Machine-learning estimates, not calculations

cubic PtSn2(110)/cubic ScPtSb(100) interface by ML-predicted r²SCAN+rVV10 (remark: this method failed a lab check: work of separation) => work of separation (WoS) 1.49 J/m2
γ-Ni(110)/loellingite FeAs2(010) interface by ML-predicted r²SCAN+rVV10 (remark: this method failed a lab check: work of separation) => work of separation (WoS) 2.7 J/m2
P-3m1 CaCd2P2(0001) on R-3m RbLuO2(10-14) by ML-predicted r²SCAN+rVV10 => work of separation (WoS) 0.69 J/m2
cubic GaP(100)/trigonal SrSb2O6(10-12) interface by ML-predicted r²SCAN+rVV10 => work of separation (WoS) 1.83 J/m2
Fm-3m Co2MnGa(100) on Pnma SrSnO3(101) by ML-predicted r²SCAN+rVV10 (remark: this method failed a lab check: work of separation) => work of separation (WoS) 2.69 J/m2
rhombohedral Sb(01-15)/orthorhombic Mo2C(010) interface by ML-predicted r²SCAN+rVV10 => work of separation (WoS) 2.42 J/m2
orthorhombic ZrSi(001)/body-centered cubic Mo(110) interface by ML-predicted r²SCAN+rVV10 => work of separation (WoS) 4.07 J/m2
rhombohedral MgTiO3(01-12)/rhombohedral MgCN2(01-12) interface by ML-predicted r²SCAN+rVV10 => work of separation (WoS) 1.01 J/m2